Surrogate-model predictions

ML-predicted r2SCAN+rVV10 predicts that hexagonal LaGa2(0001) on top of cubic Si(111) (remark: this method failed a lab check: work of separation) has a work of separation W_sep of 2.8 J m-2.